Estimated by a model fitted to DFT

## 4H-SiC, S-on-C substitution and Sb at a site normally held by Si side by side
ML-HSE06 results
binding energy, neutral complex from neutral partners: 0.65 eV